Approximate values from a learned model (not first-principles results)

At the ML-r2SCAN+rVV10 level, the (310) surface of CrSn15Te16 (Im-3m, #229) shows a surface energy of 0.38 J/m2. At the ML-r2SCAN+U level, GaIrV2O8 (Pnnm, #58) shows a mean electron effective mass of 3.8 m_e.